crystal, space group, functional, remark, estimated band-gap energy [eV]
Na2SbVO6, R3, ML-G0W0 with spin-orbit coupling, -, 4.15
V2Cr3FeSi3Ge, R-3m, ML-HSE06 hybrid DFT, -, 0.00
NaCoF3, Cmcm, ML-HSE06 hybrid DFT, -, 5.01
Y10O19, P42/n, ML-HSE06 hybrid DFT, -, 4.82
CaHf7O15, Pbcn, ML-HSE06 hybrid DFT, -, 6.05
Cs2RbCoCl6, Immm, ML-HSE06 hybrid DFT, -, 2.26
Na2RbK3Br6, C2/m, ML-HSE06 hybrid DFT, -, 5.50
Sc5CoSe4, I4/m, ML-HSE06 hybrid DFT, -, 0.00
SrIn2Ga2As4S, R3m, ML-HSE06 hybrid DFT, -, 0.77
CsGaP, P42/mcm, ML-HSE06 with spin-orbit coupling, -, 0.19
NaNdO2, P21/c, ML-DD-RSH-CAM, 4f levels left out, 6.24
RbCuMnSe2, I41/amd, ML-HSEsol, -, 2.36
Y2MgSe4, Imma, ML-HSE06 hybrid DFT, -, 2.09
BaSrPdO3, C2/m, ML-HSE06 hybrid DFT, -, 1.91
Sr8AgBi5, R3m, ML-HSE06 hybrid DFT, -, 0.80
NiZn32Si31, P-43m, ML-HSE06 hybrid DFT, -, 0.09
Sn2HfO6, Pbcn, ML-G0W0 with spin-orbit coupling, -, 4.76
CeV2In3SBr9, P-1, ML-HSE06 hybrid DFT, -, 1.63
LaBi3O4Br4, Amm2, ML-HSE06 hybrid DFT, -, 3.22
CaHfBr6, P-31m, ML-HSE06 hybrid DFT, -, 4.08
RbCoPO4·H2O, Pc, ML-HSE06 hybrid DFT, -, 4.86
YNi4AsTe, R3m, ML-HSE06+D3, -, 0.00
CaSnF6, Fm-3m, ML-HSE06 hybrid DFT, -, 8.26
Zn2AuSbO6, Cccm, ML-DD-RSH-CAM with spin-orbit coupling, -, 4.06